Estimates, from a fitted model

For each compound: ML-estimated refractive index n; ML-estimated formation enthalpy [eV/atom]; ML-estimated compression modulus [GPa]; ML-estimated total thermal conductivity [W/(m K)]
IF, 2.14 -0.87 11.7 1.21
C0.94N0.06 (Fd-3m), 2.33 0.05 172 151
Rb2Ca2Mo3O12, 1.69 -2.46 28.0 1.62
Ni2SO5, 1.79 -1.45 91 5.3
TeH8N2F6, 1.53 -1.04 14.8 0.92
(SH4)2GeCl6, 1.67 -0.54 8.2 0.98
InO8Rb3V2, 1.79 -2.35 46.4 1.71
CaGd2Se4, 2.67 -2.14 58 1.47
Cs0.15Rb0.85YS2, 2.16 -2.16 45.5 2.53
K0.94Na0.06AlSiO4, 1.53 -3.14 57 2.62
Cs2SrF4, 1.45 -3.45 32.0 0.99
Eu7H12Cl2 (P-6), 2.61 -1.02 40.1 3.02
CaH2MnBrO3, 1.79 -1.96 42.1 2.29
Rb2Se4Pt3, 2.74 -0.72 21.4 1.44
CsSbCl6, 1.72 -1.30 8.9 0.84
NdCrTeS6, 3.07 -0.94 44.1 1.18